# ML estimates for real and hypothetical materials (not simulated directly)

ML-r2SCAN and HSE06 predicts that BNaCl6 (space group P312) has a static dielectric constant of 4.62.
ML-DFT-HSE06 gives amorphous Ga–As–Se–S (5 at.% Ga, 60 at.% As, 25 at.% Se and 10 at.% S) (remark: a learned potential made the glass) an estimated gap without tail states of 1.88 eV.
ML-r2SCAN+rVV10 predicts that amorphous Si–Te (6 at.% Si and 94 at.% Te) (remark: a learned potential made the glass) has a Young's modulus of 18.4 GPa.
ML-r2SCAN with HSE06's shift predicts that amorphous ZrLaTiHfOx (Zr:La:Ti:Hf = 40:23:21:16) (remark: a learned potential made the glass; this method failed a lab check) has an estimated Tauc gap of 4.55 eV.
ML-r2SCAN+rVV10 with HSE06 band edges predicts that ScVO4(110)/Zn2SnO4(001) [spinel (100)] has a valence offset (film less substrate) of -1.48 eV.
ML-r2SCAN+rVV10 gives the SrGe2F6 (100) surface (space group C2/m) (from the bulk band edges) an ionization energy of 6.58 eV.
ML-DFT-r2SCAN predicts that crystalline Sr3MoN4 on amorphous HfSiO4 (remark: a learned potential made the glass) has a unrelaxed work of separation of 2.00 J/m².
ML-r2SCAN+rVV10 with HSE06 band edges gives the Au(111)/orthorhombic BiVO4(001) contact (remark: this method failed a lab check) an electron barrier of 0.59 eV.
ML-r2SCAN+rVV10 gives the In(101)/1L WSe2 contact a unrelaxed work of separation of 0.39 J/m².
ML-r2SCAN+D3 gives amorphous Ga–As–Sb–S (6 at.% Ga, 24 at.% As, 15 at.% Sb and 55 at.% S) (remark: a learned potential made the glass) a formation energy of -0.18 eV/atom.
ML-r2SCAN, quasi-harmonic to first order gives ZrTb2Ga4 (space group I4/mmm) a mean linear thermal expansion at 300 K by r2SCAN of 12.5 10⁻⁶/K.
ML-DFT-HSE06 predicts that Co2HgZnIn4 (space group P42/m) has an estimated band gap of 0.00 eV.
an ML model of a dielectric-dependent hybrid + spin-orbit coupling gives SrSn0.25Ti0.75O3/CaSnO3 on LSAT(001) (remark: this method failed a lab check) a hole barrier from the first layer into the second of 0.78 eV.
ML-DFT-r2SCAN predicts that the KLaSi (001) surface (space group Pnma) has an ionization energy of 1.97 eV.
ML-r2SCAN+rVV10 predicts that the CaGeF6 (10-10) surface (space group R-3) has a surface energy of 0.49 J/m2.
ML-r2SCAN with HSE06 band edges predicts that O on F's site in Cs2LiAl3F12 (space group R-3m) (in the growth that favours it most) (remark: further charges may be stable) has a formation energy with Fermi level in mid gap of 0.97 eV.
ML-DFT-HSE06 predicts that Sr8Al12PoO24S (space group P-43m) has an estimated band gap of 3.07 eV.
ML-DD-RSH-CAM gives a Mg vacancy in Ca3Mg2As2S2 (space group R3m) (remark: further charges may be stable) a transition level above valence band (0/-1) of 0.32 eV.
ML-GW (G0W0 from r2SCAN) predicts that Bi9S14 (space group Imm2) has an estimated band gap of 0.76 eV.
ML-DFT-r2SCAN predicts that ordered Mg0.75Cd0.25Te (space group P-43m) has an electronic permittivity by r2SCAN of 5.49.
an ML model of a dielectric-dependent hybrid + spin-orbit coupling predicts that the Sr0.5Pb0.5HfO3/CaZr0.75Hf0.25O3 interface, strained to Ba0.5Sr0.5HfO3 (001) (remark: this method failed a lab check) has a hole barrier from the first layer into the second of 1.08 eV.
ML-r2SCAN+rVV10 with HSE06 band edges predicts that R-3m RbLuSe2(10-14) on Pm-3m SrTiO3(110) has a valence offset (film less substrate) of 2.64 eV.
ML-DFT-HSE06 predicts that PoS2 (space group Ama2) has an estimated band gap of 1.55 eV.
ML-DFT-r2SCAN gives crystalline Ir3Cu on amorphous ZrO2 (remark: a learned potential made the glass; this method failed a lab check) an effective work function of 4.87 eV.